# Values estimated by a neural network for materials that may not exist (not calculations)

Q: What does ML-r²SCAN give for TlHg(BF4)2 in R-3?
A: The energy separation to the next conduction band is 3.36 eV.

Q: What does ML-r²SCAN shifted to the HSE06 gap give for InSnTe3 in R-3?
A: The RI at 589 nm (polarization ⊥ c) is 4.24.

Task: estimate the ML-r²SCAN result for rhombohedral TiIn₃La₃S₈ in R3̄m.
Answer: Debye temperature θD 251 K

Task: estimate the ML-r²SCAN+rVV10 result for triclinic SnSc₃Zr₂Se₁₀ in P1̄.
Answer: Fermi-level density of states 0.148 per eV per atom

Task: estimate the ML-r²SCAN result for orthorhombic AlIn₃Mg₂ in Fmmm.
Answer: solar absorptance αs (opaque) 13.6 %

Q: What does ML-r²SCAN give for monoclinic Ga₂Se₂Te in Cc?
A: The electron-polaron binding energy Eb is 10 meV.

Q: What does ML-r²SCAN+rVV10 shifted to the HSE06 gap give for cubic Al₂BaTe₄ in I4̄3m?
A: The n at 589 nm is 2.74.

Task: estimate the ML-r²SCAN result for triclinic Cd₃V₆Ge₂O₁₆ in P1̄ (T = 300 K).
Answer: 50% quantile of the κL-weighted phonon frequency distribution 52.6 cm⁻¹

Task: estimate the ML-r²SCAN+U result for monoclinic MnBa₃Sb₂O₉(001) surface in C2/c.
Answer: predicted band gap at the surface 1.57 eV

Task: estimate the ML-r²SCAN+rVV10 shifted to the HSE06 gap result for BaLaS3 in C2/m.
Answer: n at 589 nm 2.42

Q: What does ML-r²SCAN+rVV10 give for orthorhombic BaSeS₃ in Pnma?
A: The predicted band-gap deformation potential dE_g/d ln V is 1.57 eV.

Q: What does ML-r²SCAN+U give for triclinic Rh₃CoGa₈O₁₈ in P1?
A: The speed of longitudinal sound waves is 6.98 km/s.

Q: What does ML-r²SCAN give for tetragonal Zn₄Cd₂H₃Pd₁₈ in P4̄m2?
A: The bulk modulus divided by modulus of rigidity is 3.77.

Q: What does ML-r²SCAN give for Au8Pd2Si in C2/m?
A: The ε2 at 633 nm is 14.9.

Q: What does ML-r²SCAN+U give for orthorhombic CoTe₂RhO₅ in Imm2?
A: The maximum atomic magnetic moment μ_max is 2.52 μB.

Task: estimate the ML-r²SCAN result for hexagonal Rh₁₅Re₅La₁₂ in P6̄2m.
Answer: spectral width of the hyperbolic regime 0.000 eV